Machine-learning estimates, not calculations

| Crystal | Functional | Remark | Work of separation [J/m²] |
|---|---|---|---|
| TiN(001) on Ta2O5(110) (B-type pentoxide structure) | surrogate r2SCAN+rVV10 | this method failed a lab check: a work of adhesion's change between two substrates | 1.56 |
| R-3m Bi4Se3(0001) on Pm-3m HoHg(100) | surrogate r2SCAN+rVV10 | - | 2.82 |
| P63mc ZnS(10-10) [4H polytype] on Fm-3m PbS(111) | surrogate r2SCAN+rVV10 | - | 0.33 |
| TlI(010) [Cmcm] covered by Ta(100) [Im-3m] | surrogate r2SCAN+rVV10 | this method failed a lab check: work of separation | 1.21 |
| I4/mcm Ni2B(110) on Im-3m Nb(110) | surrogate r2SCAN+rVV10 | - | 4.58 |
| MgTiO3(01-12) [R-3] covered by Ta3N5(110) [Cmcm] | surrogate r2SCAN+rVV10 | - | 1.48 |
| NiTe2(0001) [P-3m1] covered by Pd(100) [Fm-3m] | surrogate r2SCAN+rVV10 | - | 2.42 |
| GaSb(110) [F-43m] covered by ZrSe3(001) [P21/m] | surrogate r2SCAN+rVV10 | - | 0.24 |
| Cs(100) [Im-3m] covered by TiB2(10-12) [P6/mmm] | surrogate r2SCAN+rVV10 | - | 1.21 |
| Pm-3m YPt3(110) on Pnma PrScO3(001) | surrogate r2SCAN+rVV10 | this method failed a lab check: work of separation | 2.34 |
| Ca4Sb2O(001) [I4/mmm] covered by Nd2O2S(0001) [P-3m1] | surrogate r2SCAN+rVV10 | - | 0.58 |
| MoS2(0001) [R3m] covered by Pt2Si(112) [I4/mmm] | surrogate r2SCAN+rVV10 | this method failed a lab check: work of separation | 0.68 |
| La2O3(01-11) [P-3m1] covered by Ba2PCl(01-12) [R-3m] | surrogate r2SCAN+rVV10 | - | 0.33 |
| ZnAs(001) [Pbca] covered by TaN(100) [Fm-3m] | surrogate r2SCAN+rVV10 | this method failed a lab check: work of separation | 1.23 |
| P-6m2 NbN(10-11) on Fm-3m Al(100) | surrogate r2SCAN+rVV10 | - | 3.25 |
| TaSb2(10-1) [C2/m] covered by CuS(0001) [P63/mmc] | surrogate r2SCAN+rVV10 | - | 1.12 |